ML estimates for materials that may not exist (not simulated directly)

crystal & space group & case & theory & remark & result \\
\hline
MgLaFeTiO6 & Pc & - & ML-r²SCAN+U & - & phonon contribution to the Helmholtz free energy (T = 100 K) 64 meV atom⁻¹ \\
Ba2Pd6ZrGa & C2/m & - & ML-r²SCAN & - & Fermi-level density of states 0.41 per eV per atom \\
Pb3ZrTi2S9 & Pmm2 & Eu on Pb's site & ML-HSE & further charges may be stable & (1+/0) CTL below the CBM 0.9 eV \\
YNiSi2 & P4/mmm & - & ML-r²SCAN & - & mass density 5.2 g cm⁻³ \\